Properties predicted by machine learning for materials that may not exist.

- monolayer MoS2 on VSe2: ML-r2SCAN+rVV10 unrelaxed work of separation 0.31 J/m²
- WSi$_2$N$_4$ monolayer contacted by HfN (100): ML-r2SCAN+rVV10 unrelaxed work of separation 0.70 J/m²